Machine-learned estimates follow: all values approximate what the named method would give, and none is a calculation or measurement. Some random noise has been added.

[ML-predicted r2SCAN] The segregation energy (minimum dopant energy over interface sites minus its energy within the semiconductor) for the In-on-Si substitution at the plane of contact between Sc (hcp) and Si(001) (remark: an idealized interface) is about -1.3 eV.
For an overlayer of Au(111) on TiN(110) (rock salt structure) with Cr at 0.45 monolayer coverage at the buried interface (remark: not checked against measurements), the work of adhesion (energy per area to part the interface into relaxed surfaces, leaving the impurity where the energy is lower) expected from ML-predicted r2SCAN is 2.8 J/m².
For the Gd/SiGe(110) interface with Zn substituting for Si (remark: an idealized interface), we find the ML-predicted r2SCAN segregation energy (best interface site versus semiconductor bulk, negative values favour pile-up) to be about -1.5 eV.
The ML-predicted HSE06 defect-pair binding energy for the 1NN complex of a single C atom replacing O with the Ni-on-Cu substitution in cuprite Cu2O (remark: all defects neutral) is about 1.9 eV.
Note on the Se_Ge substitutional defect paired with substitutional Ru on the Si site at nearest-neighbour distance in SiGe: pair dissociation energy (energy needed to split the neutral pair into isolated neutral defects) with ML-predicted HSE06 is 1.7 eV.
Entry for Rh(001) deposited over a sheet density of 1.2e15 Cl atoms per cm² on bixbyite-type Sc2O3(110) (remark: this method failed a lab check: a work of adhesion's change between two substrates): ML-predicted r2SCAN+rVV10 relaxed interfacial work of separation = 1.1 J/m².
Property: interfacial dopant segregation energy; system: the S interstitial at the interface between HfN and Si(110) (remark: an idealized interface); ML-predicted r2SCAN value: -3.3 eV.
Q: What is the ML-predicted r2SCAN relaxed film-substrate work of separation for the Ni(001)/TiO2-ended cubic perovskite-type SrTiO3(001) junction incorporating 0.38 ML of F (remark: not checked against measurements)? A: 0.9 J/m2.
Note on a defect pair in rock-salt MgO with a single Ag interstitial next to La on the Mg sublattice: association energy (energy released on pairing, with all species neutral) with ML-predicted HSE06 is 0.7 eV.
Going by ML-predicted HSE06, the interstitial-to-cluster binding energy for the defect in germanium made by adding the Cu interstitial to the B3V complex (remark: all defects neutral) should be 3.07 eV.
ML-predicted r2SCAN | In(101) deposited over 3.3 H atoms per square nanometre on Ta-ended ε-Fe2N-type Ta2N(0001) (remark: not checked against measurements) | film-substrate work of separation (including relaxation, with the impurity remaining on the surface where it is more stable) | about 2.23 J/m2
With ML-predicted r2SCAN+rVV10, the film-substrate work of separation (including relaxation, with the impurity remaining on the surface where it is more stable) for the K(110)-on-TaN-ended tungsten carbide-type TaN(10-11) interface carrying F at 2.67 monolayer coverage (remark: this method has passed no lab check, and failed one on pairs that react) is 0.5 J/m².
ML-predicted r2SCAN puts the impurity-modified work of separation for the Tl(0001)/TaN-ended Ta2N(11-21) (ε-Fe2N structure) interface with 7.8 Si atoms per square nanometre (remark: not checked against measurements) at 0.2 J/m².
